Machine-learning estimates, not calculations

4H-silicon carbide, Cd<sub>Si</sub>-O<sub>C</sub> complex; ML-estimated HSE06; complex binding energy (positive if bound) for Fermi level in the middle of the gap 3.47 eV
monoclinic hafnium oxide (P2<sub>1</sub>/c, monoclinic), Sc<sub>Hf</sub>-Si<sub>Hf</sub> complex; surrogate HSE06 (remark: shallow levels aren't counted); E<sub>c</sub> − ε(+2/+1) 5.43 eV